* tetragonal UPa₇GaMoRu in I4̄m2: ML-r2SCAN mean linear thermal expansion at 300 K 7.8 ppm/K
* Gd4Zr3O12 in P-1: ML-r2SCAN mean linear thermal expansion at 300 K 7.3 ppm/K
* tetragonal Th₅Pd₃ in I4/mcm: ML-r2SCAN mean linear thermal expansion at 300 K 10.5 ppm/K
* rhombohedral Y₁₄ZnAg₂Sn₂ in R3m: ML-r2SCAN mean linear thermal expansion at 300 K 11.1 ppm/K
* hexagonal TiTaCAs in P6₃mc: ML-r2SCAN, quasi-harmonic to first order mean linear thermal expansion at 300 K by r2SCAN 6.4 10⁻⁶/K
* hexagonal Hf₃Zr₆Si₂Sn₄BSb₂ in P6₃mc: ML-r2SCAN, quasi-harmonic to first order mean linear thermal expansion at 300 K by r2SCAN 8.5 10⁻⁶/K
* ScAlGa2N4 in P-1: ML-r2SCAN mean linear thermal expansion at 300 K 3.5 ppm/K
* BaBi2O4 in Fd-3m: ML-r2SCAN, quasi-harmonic to first order mean linear thermal expansion at 300 K by r2SCAN 7.4 10⁻⁶/K